Compound; Space group; System; Functional; Remark; Result
P1 Pt1 Se2 Y4; P2/m; -; ML-r²SCAN; -; Drude plasma energy ħΩ_p 2.71 eV
ZnGeO3; Pbca; Ge on Zn's site, in the growth that favours it most; ML-r2SCAN with HSE06 band edges; further charges may be stable; formation energy for E_F in the middle of the band gap -1.07 eV